Compound & Space group & Theory & Result \\
\hline
YNiSn4 & Cmcm & ML-r2SCAN & vibrational Helmholtz energy A_vib at 1000 K -491 meV/atom \\
RaVAsO6 & P312 & ML-r2SCAN shifted to the HSE06 gap & RI (long-wavelength limit) 2.10 \\
Mn5Cu3 & P4/mmm & ML-r2SCAN & ν 0.280 \\
Sr2CeAu2Se5 & C2/m & ML-r2SCAN shifted to the HSE06 gap & birefringence at 589 nm 0.52 \\